# Machine-learning estimates for known or invented materials (not calculations)

When the (10-14) surface of Rb2GeTeO6 (R3) (from the bulk band edges) is calculated with ML-DFT (r2SCAN), the ionization energy is 6.01 eV.

When SiCa (Fd-3m) is calculated with ML-DFT (r2SCAN), the average linear thermal expansion coefficient at 300 K is 12.3 10⁻⁶/K.

We ran ML-r²SCAN+rVV10 on bilayer Sb2Se3 (remark: this method failed a lab check) and found that its work of adhesion is 0.302 J m-2.

When LaScO3 (Cmcm) is calculated with ML-DFT (r2SCAN), the static relative permittivity is 29.0.

When Rb3MgAg3F8 (R3) is calculated with ML-DFT (r2SCAN), the estimated E_g is 2.33 eV.

We ran ML-DFT (r2SCAN) on an amorphous SiO2/HfO2 stack with an oxide layer whose cations are 75% lithium and 25% beryllium (remark: a learned potential made the glass; this method failed a lab check; the HfO2 is largely crystalline) and found that its Vth change is -0.677 V.

We ran ML-r²SCAN+rVV10 on amorphous Ni85Sc15 oxide (remark: a learned potential made the glass) and found that its formation energy E_f is -1.85 eV atom⁻¹.

When interstitial S in Ag2Fe4S7 (P21) is calculated with ML-r²SCAN with HSE06 band edges (remark: further charges may be stable), the ε(+/0) − E_v is 0.54 eV.

When NpLaAuSe2S (P1) is calculated with ML-r²SCAN and r²SCAN+rVV10, the ε_inf is 10.2.

We ran ML-DFT (r2SCAN) on HfTa2Ti3Bi3Te6Se6(115) surface (Amm2) and found that its WF is 4.59 eV.

We ran ML-DFT (r2SCAN) on Ti2As2Pd4Pt5 (Cmcm) and found that its plasma frequency is 2.92 eV.

We ran ML-DFT (r2SCAN) on BaCuGe(110) surface (P213) and found that its WF is 2.03 eV.